compound, space group, system, functional, work function [eV]
RaTaO3, Pm-3m, (211) surface, ML-r2SCAN+rVV10, 2.50